## triclinic Hf2Sc3NbS3O8 (space group P-1)
ML-DD-RSH-CAM with spin-orbit coupling results
estimated E_gap: 2.69 eV

## monoclinic Cs2Rb2Se (space group Cm)
ML-HSE06 results
estimated E_gap: 0.00 eV

## triclinic B31Ge2Sb15As16 (space group P1)
ML-HSEsol results
estimated E_gap: 1.14 eV

## hexagonal Ti4SiAs3 (space group P-6m2)
ML-HSE06 results
estimated E_gap: 0.00 eV